Surrogate-model predictions

Q: What does ML-estimated r2SCAN+rVV10 give for orthorhombic RuB2(001) on top of tetragonal CuGaSe2(101) (remark: this method failed a lab check: work of separation)?
A: The work of separation is 1.99 J/m².

Q: What does ML-estimated r2SCAN+rVV10 give for Fm-3m Cs2ZrCl6(100) on P4/mmm TlAlF4(001)?
A: The work of separation is 0.18 J/m².

Q: What does ML-estimated r2SCAN+rVV10 give for P-62m TaN(10-10) on Fm-3m Ag(110)?
A: The work of separation is 2.56 J/m².

Task: estimate the ML-estimated r2SCAN+rVV10 result for tetragonal InBi(001) on top of rhombohedral CuGaO2(01-12) (remark: this method failed a lab check: work of separation).
Answer: work of separation 0.49 J/m²

Q: What does ML-estimated r2SCAN+rVV10 give for P63/mmc Ti(10-10) on P63/mmc Ta4AlC3(0001)?
A: The work of separation is 4.55 J/m².

Q: What does ML-estimated r2SCAN+rVV10 give for trigonal SrGeTeO6(0001) on top of orthorhombic ScAlN2(100) [wurtzite (11-20)]?
A: The work of separation is 1.04 J/m².

Task: estimate the ML-estimated r2SCAN+rVV10 result for half-Heusler YNiSb(100) on top of cubic CdTe(110).
Answer: work of separation 1.04 J/m²

Task: estimate the ML-estimated r2SCAN+rVV10 result for orthorhombic Pd3S(001) on top of cubic CoSi(100).
Answer: work of separation 3.09 J/m²